A fitted model's guesses for real and hypothetical materials (not first-principles results).

1. Nb(110) on La2SiO5(−101) (X1 oxyorthosilicate structure): ML-r²SCAN+rVV10 with HSE06 band edges n-type Schottky barrier 1.94 eV
2. SrO(001) with a Zr(0001) overlayer: ML-r²SCAN+rVV10 with HSE06 band edges n-type Schottky barrier 0.69 eV
3. LaOBr(001) with a Fe(110) overlayer: ML-r²SCAN+rVV10 with HSE06 band edges n-type Schottky barrier 1.29 eV
4. Y₂O₃(110) with a Tl(0001) overlayer: ML-r²SCAN+rVV10 with HSE06 band edges n-type Schottky barrier 2.30 eV
5. SnO(001) with a CuAu(101) overlayer: ML-r²SCAN+rVV10 with HSE06 band edges n-type Schottky barrier -0.31 eV
6. ZnAl₂O₄(001) with a Cu(111) overlayer: ML-r²SCAN+rVV10 with HSE06 band edges n-type Schottky barrier 2.64 eV
7. In(101) on BaO-ended BaTiO3(001) (cubic perovskite structure): ML-r²SCAN+rVV10 with HSE06 band edges n-type Schottky barrier 0.76 eV
8. Pd(111) on Ta2O5(100) (B-type pentoxide structure): ML-r²SCAN+rVV10 with HSE06 band edges n-type Schottky barrier 1.12 eV